Estimated by a model fitted to DFT

LaCd(110) on top of Cr5B3(001) by estimated r²SCAN+rVV10 -> ideal work of separation (W_sep) 3 J/m^2
Mg-ended cubic perovskite-type KMgF3(001) with an Ir(001) overlayer by estimated r²SCAN+rVV10 (remark: this method failed a lab check: a work of adhesion's change between two substrates) -> separation work 0.6 J/m^2
Ti-ended 211 MAX-type Ti2SC(0001) with a Ce(111) overlayer by estimated r²SCAN+rVV10 (remark: this method has passed no lab check, and failed one on pairs that react) -> separation work 2.9 J/m^2
SiTe2(10-10) on top of LaMg3(110) by estimated r²SCAN+rVV10 -> ideal work of separation (W_sep) 1.8 J/m^2